{"formula": "monoclinic Cd2B2O5", "sg": "P2_1/c", "xc": "ML-HSE06", "optical dielectric constant": 3.13}
{"formula": "Na3PSe4", "sg": "I-43m", "xc": "ML-r²SCAN", "optical dielectric constant": 4.83}
{"formula": "LiSr2ReO6", "sg": "Fm-3m", "xc": "ML-HSE06", "optical dielectric constant": 4.09}
{"formula": "rhombohedral AlGeTe", "sg": "R-3m", "xc": "ML-r²SCAN", "optical dielectric constant": 8.8}
{"formula": "orthorhombic ScSi3N5", "sg": "Pnma", "xc": "ML-r²SCANh", "optical dielectric constant": 4.64}
{"formula": "Rb9Mg6Cl14F7", "sg": "P21/m", "xc": "ML-HSE06, on the structure from rev-vdW-DF2", "HSE06 electronic dielectric constant": 2.34}
{"formula": "trigonal Ag2CaSrP2", "sg": "P-3m1", "xc": "ML-r²SCAN", "clamped-ion permittivity ε∞ computed with the r2SCAN functional": 11.6}
{"formula": "orthorhombic MnP4O12", "sg": "Cmc2_1", "xc": "ML-r²SCAN+U and HSE06", "optical dielectric constant": 2.96}